# Neural-network predictions for possibly hypothetical materials (not first-principles results)

ReO$_{3}$ on top of AlGaAs$_{2}$(110)
functional: ML-r²SCAN with HSE06 band edges
remark: this method failed a lab check
Schottky barrier Φ$_{n}$: 1.34 eV

TiCu2Al on ZnO(10-10)
functional: ML-r²SCAN with HSE06 band edges
remark: this method failed a lab check
Schottky barrier Φ$_{n}$: -0.23 eV

ErS on top of AlGaN$_{2}$(10$\bar{1}$0)
functional: ML-r²SCAN with HSE06 band edges
remark: this method failed a lab check; 4f levels left out
Schottky barrier Φ$_{n}$: 1.57 eV

EuSi$_{2}$ on top of Si(100)
functional: ML-r²SCAN with HSE06 band edges
remark: this method failed a lab check
Schottky barrier Φ$_{n}$: 0.51 eV

LaGe on top of ZnO(000$\bar{1}$)
functional: ML-r²SCAN with HSE06 band edges
remark: this method failed a lab check
Schottky barrier Φ$_{n}$: -0.03 eV

PdGa on AlGaN2(000-1)
functional: ML-r²SCAN with HSE06 band edges
remark: this method failed a lab check
Schottky barrier Φ$_{n}$: 2.49 eV

ScCu on top of AlGaN$_{2}$(10$\bar{1}$0)
functional: ML-r²SCAN with HSE06 band edges
remark: this method failed a lab check
Schottky barrier Φ$_{n}$: 1.47 eV

Re$_{3}$B on top of Si(110)
functional: ML-r²SCAN with HSE06 band edges
remark: this method failed a lab check
Schottky barrier Φ$_{n}$: 0.50 eV